Estimates, from a fitted model

For each compound: ML-estimated lattice constant [Å]; ML-estimated room-temperature thermal conductivity [W/(m K)]; ML-estimated formation enthalpy [eV per atom]; ML-estimated Debye temperature [kelvin]
Zn$_{2}$Co$_{12}$As$_{7}$ (space group No. 174) is 8.5, 2.00, -0.26, 360
BPd$_{3}$O (space group No. 221) is 4.50, 20.8, -0.66, 250
NdCo₁.₇₁Sb₁.₈As₀.₂ (space group I4/mmm) is 4.47, 8.9, -0.63, 280
Lu$_{4}$CdCo (space group No. 216) is 13.6, 1.04, -0.29, 200
HfSeOs (space group No. 189) is 6.26, 5.5, -0.77, 270
LaAl$_{3}$Pb$_{2}$O$_{8}$ (space group No. 224) is 8.7, 2.08, -2.79, 340
Ga0.96Fe0.04 (space group Fm-3m) is 7.7, 29.3, -0.07, 280